Wherever a method is named below, the value is a machine-learned estimate of what it would give, not a calculation or measurement. Some random noise has been added.

ML-estimated r2SCAN | the TiN(001)/PtSi(011) (MnP structure) interface with H at 0.15 monolayer coverage (remark: not checked against measurements) | relaxed interfacial work of separation | 0.6 J/m²
The ML-estimated r2SCAN work of adhesion (energy per area to part the interface into relaxed surfaces, leaving the impurity where the energy is lower) for the Rh(001)/MgGa2O4(001) (spinel structure) stack with B at 0.40 monolayer coverage between the layers (remark: not checked against measurements) is about 1.0 J/m2.
In this work, the relaxed separation energy per unit area for Ag(111) on Ti-ended Ti5Si3(10-11) (Mn5Si3 structure) with an amount of N equivalent to 1 ML trapped beneath the film (remark: this method has passed no lab check, and failed one on pairs that react) at the ML-estimated r2SCAN+rVV10 level is about 0.85 J/m².
The value we adopt for the ML-estimated r2SCAN+rVV10 interfacial work of separation of a film of Au(001) on Al-ended Nb2AlC(0001) (211 MAX structure) with 5.0 atoms of N per square nanometre at the interface (remark: this method has passed no lab check, and failed one on pairs that react) is 3.1 J/m².
